Surrogate-model predictions

{"compound": "P-6m2 WN (10-12) on Fddd Ag2SeO4 (011)", "method": "ML-estimated r2SCAN+rVV10", "remark": "this method failed a lab check: work of separation", "interfacial work of separation [J m⁻²]": 3.37}
{"compound": "Immm Na2PtO2 (001) on P42/nmc HfO2 (100)", "method": "ML-estimated r2SCAN+rVV10", "interfacial work of separation [J m⁻²]": 1.06}
{"compound": "P63/mmc Pm (0001) on 4H SiC (0001)A", "method": "ML-estimated r2SCAN+rVV10", "remark": "this method failed a lab check: work of separation", "interfacial work of separation [J m⁻²]": 4.33}
{"compound": "Pm-3n Nb3Ge (111) on R-3m BaGeF6 (11-20)", "method": "ML-estimated r2SCAN+rVV10", "remark": "this method failed a lab check: work of separation", "interfacial work of separation [J m⁻²]": 0.84}
{"compound": "Pm-3m YAg (111) on Pbcn V2C (010)", "method": "ML-estimated r2SCAN+rVV10", "interfacial work of separation [J m⁻²]": 3.11}
{"compound": "P63/mmc Zr(0001) on P4/nmm TmOI(001)", "method": "ML-estimated r2SCAN+rVV10", "remark": "this method failed a lab check: work of separation", "interfacial work of separation [J m⁻²]": 0.98}
{"compound": "P42/mnm MoO2(001) on I4/mmm HfH2(112)", "method": "ML-estimated r2SCAN+rVV10", "interfacial work of separation [J m⁻²]": 2.95}
{"compound": "Fd-3m YIr2 (110) on R-3c RhF3 (01-12)", "method": "ML-estimated r2SCAN+rVV10", "remark": "this method failed a lab check: work of separation", "interfacial work of separation [J m⁻²]": 3.35}
{"compound": "Pnma Ir2Si (001) on Fm-3m Ag (111)", "method": "ML-estimated r2SCAN+rVV10", "interfacial work of separation [J m⁻²]": 2.52}
{"compound": "P6/mmm LaZn5 (11-21) on Pnma Ca2Ge (100)", "method": "ML-estimated r2SCAN+rVV10", "remark": "this method failed a lab check: work of separation", "interfacial work of separation [J m⁻²]": 1.52}
{"compound": "Fm-3m Ag (110) on Pm-3m Ti3InN (110)", "method": "ML-estimated r2SCAN+rVV10", "interfacial work of separation [J m⁻²]": 3.58}
{"compound": "Pm-3m Ca3SnO (110) on Fm-3m CdF2 (110)", "method": "ML-estimated r2SCAN+rVV10", "interfacial work of separation [J m⁻²]": 2.28}
{"compound": "Fddd TiGe2 (010) on Pnma ThS2 (001)", "method": "ML-estimated r2SCAN+rVV10", "remark": "this method failed a lab check: work of separation", "interfacial work of separation [J m⁻²]": 1.07}
{"compound": "P6/mmm SrPd5 (10-10) on Pnma BaCu2Se2 (100)", "method": "ML-estimated r2SCAN+rVV10", "remark": "this method failed a lab check: work of separation", "interfacial work of separation [J m⁻²]": 2.53}
{"compound": "Pna21 LiB3O5 (100) on Fm-3m GeTe (110)", "method": "ML-estimated r2SCAN+rVV10", "interfacial work of separation [J m⁻²]": 0.54}
{"compound": "R3m NiS (11-20) on Fm-3m MgO (100)", "method": "ML-estimated r2SCAN+rVV10", "remark": "this method failed a lab check: work of separation", "interfacial work of separation [J m⁻²]": 0.61}
{"compound": "P42/mnm RuO2 (100) on F-43m GaP (110)", "method": "ML-estimated r2SCAN+rVV10", "remark": "this method failed a lab check: work of separation", "interfacial work of separation [J m⁻²]": 1.59}
{"compound": "P63/mmc Ru(0001) on P-3m1 Ta2C(01-11)", "method": "ML-estimated r2SCAN+rVV10", "interfacial work of separation [J m⁻²]": 4.91}
{"compound": "I4/mmm TiH2 (112) on Fm-3m CsH (110)", "method": "ML-estimated r2SCAN+rVV10", "remark": "this method failed a lab check: work of separation", "interfacial work of separation [J m⁻²]": 1.02}
{"compound": "interface between Sr (001) and PdSi (111)", "method": "ML-estimated r2SCAN+rVV10", "remark": "this method has passed no lab check, and failed one on pairs that react", "interfacial work of separation [J m⁻²]": 2.03}
{"compound": "P6/mmm AlB2 (0001) on R-3c Ga2O3 (01-12)", "method": "ML-estimated r2SCAN+rVV10", "remark": "this method failed a lab check: work of separation", "interfacial work of separation [J m⁻²]": 2.31}
{"compound": "interface between Sr (111) and ZrN (110)", "method": "ML-estimated r2SCAN+rVV10", "remark": "this method has passed no lab check, and failed one on pairs that react", "interfacial work of separation [J m⁻²]": 1.94}
{"compound": "I41/amd Mo2N (100) on Pm-3m TlCl (110)", "method": "ML-estimated r2SCAN+rVV10", "remark": "this method failed a lab check: work of separation", "interfacial work of separation [J m⁻²]": 0.96}
{"compound": "Fd-3m MgSc2S4 (110) on Fddd Sc2S3 (001)", "method": "ML-estimated r2SCAN+rVV10", "interfacial work of separation [J m⁻²]": 0.87}